Estimates, from a fitted model

For each compound: ML-estimated indentation hardness [GPa]; ML-estimated room-temperature thermal conductivity [W m⁻¹ K⁻¹]; ML-estimated enthalpy of formation ΔH_f [eV/atom]
intermetallic InIr | 3.56 33.7 -0.20
Cr0.7Ir0.3Si2 | 10.4 6.6 -0.32
LuHS | 5.6 5.6 -1.64
CoSbPd2 | 3.29 22.6 -0.35
GdTaNbTeW | 4.74 7.0 -0.42
YCrP₄ (yttrium chromium phosphide) (Pbam, No. 55) | 8.5 5.1 -0.79